# Neural-network predictions for possibly hypothetical materials (not calculations)

Calculations on trigonal La<sub>3</sub>Mg<sub>2</sub>Cu<sub>3</sub>O<sub>14</sub> (P-31m) with ML-r2SCAN meta-GGA yield a plasma frequency of 1.47 eV. With ML-r2SCAN meta-GGA, we obtain for tetragonal CaFeCuC (P4/nmm) a plasma frequency of 2.98 eV. With ML-r2SCAN meta-GGA, we obtain for orthorhombic ordered CaMg<sub>0.5</sub>Zn<sub>0.5</sub>Pd (Ibam) a plasma frequency of 4.29 eV. With ML-r2SCAN meta-GGA, we obtain for Ta2Cu2Ru (P4/mbm) a plasma frequency of 3.27 eV. With ML-r2SCAN meta-GGA, we obtain for tetragonal CrNiMg<sub>2</sub> (P4/mmm) a plasma frequency of 4.12 eV. With ML-r2SCAN meta-GGA, we obtain for tetragonal Sc<sub>5</sub>In<sub>2</sub>Sn (I4/mcm) a plasma frequency of 1.85 eV. With ML-r2SCAN meta-GGA, we obtain for Nd5Ga2 (C2/c) a plasma frequency of 1.70 eV. With ML-r2SCAN meta-GGA, we obtain for Sc17AuAl11 (Cm) a plasma frequency of 1.38 eV.